Values estimated by a neural network for possibly hypothetical materials (not first-principles results)

- copper containing dissolved tin at 700 kelvin: ML-DFT-r2SCAN grain boundary segregation free energy -0.61 eV
- Se in Al at 800 K: ML-DFT-r2SCAN grain boundary segregation free energy -0.87 eV
- copper containing dissolved bromine at 850 kelvin: ML-DFT-r2SCAN grain boundary segregation free energy -1.10 eV
- aluminum containing dissolved tantalum at 700 kelvin: ML-DFT-r2SCAN grain boundary segregation free energy -0.31 eV
- aluminum containing dissolved sodium at 900 kelvin: ML-DFT-r2SCAN grain boundary segregation free energy -0.76 eV
- iridium containing dissolved nitrogen at 650 kelvin: ML-DFT-r2SCAN grain boundary segregation free energy -1.15 eV
- titanium containing dissolved fluorine at 750 kelvin: ML-DFT-r2SCAN grain boundary segregation free energy -0.16 eV
- nickel containing dissolved germanium at 900 kelvin: ML-DFT-r2SCAN grain boundary segregation free energy -0.36 eV